Surrogate-model predictions for known or invented materials:

- KScF₆ (R3̄): ML-r2SCAN meta-GGA predicted change in band gap per unit volumetric strain 0.35 eV
- Cs9NbP2S12 (P21): ML-r2SCAN+rVV10 phonon contribution to the Helmholtz free energy (T = 50 K) 29.4 meV atom⁻¹
- MgAg₆Sn (P6̄m2): ML-r2SCAN meta-GGA transverse contraction ratio 0.373
- Ag₇Hf₆F₃₁ (R3̄): ML-r2SCAN meta-GGA energy separation to the next conduction band 1.12 eV
- Sc₅MoCo₆ (Immm): ML-r2SCAN meta-GGA hyperbolic bandwidth 0.000 eV
- TiTaIn₂ (P4/mmm): ML-r2SCAN meta-GGA cohesive energy including spin-orbit coupling 4.23 eV atom⁻¹
- GeTeSe₄ (C2/m): ML-r2SCAN+rVV10 second-order elastic constant C12 15 GPa
- TiIr₃ (Pm3̄m): ML-r2SCAN meta-GGA transverse wave speed c_T 3.22 km s⁻¹
- La₂Se₂S (Ibam), Se monovacancy (VSe), at the allowed chemical potentials that minimize its formation energy: ML-r2SCAN+rVV10 with HSE06 band edges (remark: further charges may be stable) formation energy E_f of the defect with charge +2 for a Fermi level at the top of the valence band -2.13 eV
- Rb₆BaF₈ (Fm3̄m): ML-r2SCAN shifted to the HSE06 gap η_max of an ideal 0.5 μm thick solar cell (direct transitions only) 0.0 %
- Au₃O₄ (Fd3̄m): ML-r2SCAN meta-GGA phonon contribution to the Helmholtz free energy (T = 1000 K) -275 meV atom⁻¹
- LiCuFe2Te4 (I-4): ML-r2SCAN+rVV10 in-plane (ab) electron effective mass 1.78 m_e